Rough figures, taken from calculations and perturbed at random.

Method: approximate HSE06; property: E(2+/+) - E_VBM; structure: F on O's site next to Hf on La's site in hexagonal La2O3 (P-3m1); value: 5.0 eV.
Method: approximate PBE0; property: E(+/0) - E_VBM; structure: Zn on Al's site next to Zr on Al's site in wurtzite AlN (P63mc); value: about 0.65 eV.
System: Be on Al's site next to C on N's site in wurtzite AlN (P63mc) (remark: Be_Al–C_N(+4) may not be converged); functional: approximate PBE0; E(4+/0) - E_VBM: 1.26 eV.
The E(+/0) - E_VBM for Al on Si's site next to P on Si's site in Si2N2O (Cmc21), according to approximate HSE06, is 0.38 eV.
Entry for a nearest-neighbor Sr_La–H_i pair in rhombohedral lanthanum aluminate: approximate r2SCAN E(0/2−) - E_VBM = about 3.8 eV.
The E(5+/2+) - E_VBM for a nearest-neighbor C_O–Zr_In pair in c-indium oxide (remark: the host may rearrange around C_O–Zr_In(+5); C_O–Zr_In(+5) may not be converged; C_O–Zr_In(+2) has rearranged away from the named sites), according to approximate HSE06, is about 2.2 eV.
The predicted E(0/−) - E_VBM for a nearest-neighbor Ge_Al–H_i pair in corundum (alumina), using approximate HSE06, is about 5.9 eV.
If you need the E(0/−) - E_VBM for a nearest-neighbor Lu_Hf–Li_i pair in m-hafnium oxide (remark: some electrons of Lu_Hf–Li_i(-1) may be the host's own), approximate r2SCAN gives 4.85 eV.
In the approximate HSE06 description of a nearest-neighbor C_Al–Y_Al pair in alpha-alumina (R-3c) (remark: the host may rearrange around C_Al–Y_Al(+3)), the E(3+/2+) - E_VBM is about 0.0 eV.
The approximate PBE0 number for the E(6+/3+) - E_VBM of C on O's site next to a vacancy of O in HfZrO4 (Pc, an ordered alloy) (remark: the host may rearrange around C_O–v_O(+6); C_O–v_O(+6) may not be converged) is 2.83 eV.
